Machine-learning estimates for known or invented materials

Formula & Space group & Method & Largest local moment [μB] \\
\hline
calcium nickel sulfide Ca$_3$Ni$_2$S$_7$ & I4/mmm, no. 139 & ML-r2SCAN & 0.8 \\
Ra$_3$CaZr$_2$Re$_2$O$_{12}$ & Pn$\bar{3}$m, no. 224 & ML-r2SCANh & 1.3 \\
Cu4IrPd4Pt7 & Cmmm & ML-r2SCAN & 0.35 \\
FeZr2SbO8 & Cmmm & ML-r2SCAN+U & 4 \\